compound & space group & case & method & remark & result \\
\hline
a-SiO$_{2}$/a-HfO$_{2}$ heterostructure with a ternary oxide interlayer of 50 cation% In and 50 cation% Th & - & - & ML-r2SCAN & a learned potential made the glass; this method failed a lab check; the HfO2 is largely crystalline & change in threshold voltage -0.214 V \\
tetragonal H1 Hg2 Rh4 Sr9 Zn6 & I4/mmm & - & ML-r2SCAN & - & intrinsic resistivity at 300 K 57 micro-ohm cm \\
orthorhombic Mg3 S1 Te2 & Pmmn & - & ML-r2SCAN+rVV10 & - & predicted band gap 2.43 eV \\
rhombohedral Ce1 La3 Rb3 S8 & R$\bar{3}$m & (11$\bar{2}$0) surface & ML-RPBE & - & E$_{ads}$ of CO (RPBE) -0.36 eV \\
Ga2LaN3 & Immm & - & ML-r2SCAN & - & shear modulus μ 91 GPa \\
P4/nmm BaZrN$_{2}$(001) grown on Pnnm calcium chloride (100) & - & - & ML-r2SCAN+rVV10 & this method failed a lab check & ideal work of separation 0.18 J/m^2 \\
aluminum phosphide–AlGaP (Al content 31.25%) heterointerface, pseudomorphic on GaAs(001) & - & - & ML-HSE06 + SOC & this method failed a lab check & conduction band offset of Al$_{0.3125}$Ga$_{0.6875}$P with respect to AlP 0.28 eV \\
glassy Al$_{35.7}$Ta$_{3.1}$O$_{61.2}$ & - & - & ML-r2SCAN with HSE06's shift & a learned potential made the glass; this method failed a lab check & predicted optical band gap E$_{g}$ from the Tauc plot 5.38 eV \\